ML estimates for known or invented materials (not first-principles results):

CsBiTe2 (110) surface in Fd-3m, no. 227 | ML-r²SCAN | valence band maximum below the vacuum level 4.32 eV
BaZnH4 (001) surface in Pnma, no. 62 | ML-r²SCAN | valence band maximum below the vacuum level 5.37 eV
Y2H4Se (001) surface in P-4b2, no. 117 | ML-r²SCAN | valence band maximum below the vacuum level 6.14 eV
Mg3Sc2SiS4 (010) surface in Cm, no. 8 | ML-r²SCAN | valence band maximum below the vacuum level 4.21 eV
HfSnO4 (001) surface in I4_1/a, no. 88 | ML-r²SCAN | valence band maximum below the vacuum level 7.59 eV
AgTmTe2 (101) surface in I4_1/amd, no. 141 | ML-r2SCAN+rVV10 (remark: 4f levels left out) | valence band maximum below the vacuum level 5.05 eV
InBO3 (201) surface in C2/m, no. 12 | ML-r2SCAN+rVV10 | valence band maximum below the vacuum level 7.05 eV
AlSb (11-20) surface in R3m, no. 160 | ML-r²SCAN | valence band maximum below the vacuum level 5.09 eV
Na4Ta3Ti7Sb3O28 in C2, (60-1) surface | ML-r²SCAN | valence band maximum below the vacuum level 6.19 eV
GeP2 (010) surface in Pbam, no. 55 | ML-r2SCAN+D4 | valence band maximum below the vacuum level 5.71 eV
RuTeS in Pmn21, (010) surface | ML-r²SCAN | valence band maximum below the vacuum level 4.75 eV
RbY2AsS2 (0001) surface in P-3m1, no. 164 | ML-r2SCAN+rVV10 | valence band maximum below the vacuum level 1.29 eV